{"compound": "IrRu2OsGaSi3", "space_group": "P21", "system": "(100) surface", "method": "ML-r2SCAN", "ΔE_H2O* (r2SCAN) [eV]": -0.79}
{"compound": "La(001) on YVO4(110) (zircon structure)", "method": "ML-r²SCAN+rVV10 with HSE06 band edges", "electron barrier height [eV]": 0.27}
{"compound": "largely disordered Zr3Ca on amorphous HfO2 with 2 O/nm² between them", "method": "ML-r2SCAN", "remark": "a learned potential made the glass; this method failed a lab check", "effective gate work function φ_m,eff [eV]": 3.40}
{"compound": "Ca2In2O5", "space_group": "Cmcm", "method": "ML-r²SCAN+rVV10", "estimated electronic band gap [eV]": 2.31}
{"compound": "film of Tl on ZnO(000-1)", "method": "ML-r2SCAN", "interfacial energy [J/m^2]": 0.92}
{"compound": "melt-quenched amorphous Sn-In-Si-Hf-O (cation ratio Sn:In:Si:Hf = 36:30:30:4)", "method": "ML-r2SCAN", "remark": "a learned potential made the glass", "low-frequency dielectric constant": 11.6}
{"compound": "Mg12Zn7Al2", "space_group": "P3", "method": "ML-r2SCAN", "rigidity modulus [GPa]": 23.2}
{"compound": "VCl3·6H2O", "space_group": "P21/c", "system": "at 300 K", "method": "ML-r²SCAN+U", "isotopically pure lattice thermal conductivity [W/mK]": 1.32}